Estimates from a network trained on simulations for possibly hypothetical materials

[ML-HSE06] CaSi2Ni15Sb2Te4 [Amm2]: estimated band gap = 0.00 eV
[ML-r²SCAN with HSE06's shift] a-SnSiTeSe (atomic ratio Sn:Si:Te:Se = 32:38:9:21) (remark: a learned potential made the glass; this method failed a lab check): estimated Tauc gap = 0.56 eV
[ML-r²SCAN+rVV10 with HSE06 band edges] R-3m KYS2(10-14) on R-3m LaCuO2(01-12): valence offset (film less substrate) = 0.36 eV
[ML-HSE06] CaScCrSe2S2 [P2/m, no. 10]: electronic permittivity = 7.23
[ML-r²SCAN+rVV10 with HSE06 band edges] lanthanum bismuthide (100) (Fm-3m)/tungsten trioxide (001) (P4/nmm) Schottky contact (remark: this method failed a lab check): electron barrier = -0.68 eV
[ML-r²SCAN+rVV10] neodymium monosulfide (100) (Fm-3m) deposited on tungsten ditelluride (001) (Pmn2_1), fit 2 (remark: this method failed a lab check): work of separation = 0.92 J/m²
[ML-r2SCAN] amorphous Y45Ni40Hf15 oxide (remark: a learned potential made the glass): static dielectric constant = 17.8
[ML-HSE06] ScTaN2 [P6_3/mmc, no. 194]: estimated band gap = 0.21 eV
[ML-r²SCAN+rVV10] PbBi2Se4 (2L) (remark: this method failed a lab check): work of separation = 0.294 J/m²
[ML-r²SCAN+rVV10] a-In–Hf–O–N (21.3 at.% In, 20.5 at.% Hf, 29.1 at.% O and 29.1 at.% N) (remark: a learned potential made the glass): Young's modulus = 126 GPa
[ML-r2SCAN] Ni2ZrGe [Pnma, no. 62]: estimated band gap = 0.00 eV
[ML-r²SCAN with hybrid band edges] 4H-SiC channel with an a-Dy0.6Hf0.4O1.7 dielectric (remark: a learned potential made the glass; this method failed a lab check; 4f levels left out): electron barrier = 0.30 eV
[ML-r²SCAN with HSE06 band edges] CsSc(SeO3)2 [P6_3mc, no. 186], V_Sc center (remark: further charges may be stable): transition level above valence band (0/-1) = 1.45 eV
[ML-r2SCAN] TiGe2 [Fddd, no. 70], Ti_Ge–Ge_Ti double antisite, charge: 0: energy to exchange two nearby atoms = 3.27 eV
[ML-r2SCAN] Zr2Ti4VIr2O4 [P4/mmm, no. 123], (111) facet: surface energy = 1.90 J/m²
[ML-r²SCAN with HSE06 band edges] AuPb2/zinc oxide (10-10) (remark: this method failed a lab check): electron barrier = 0.01 eV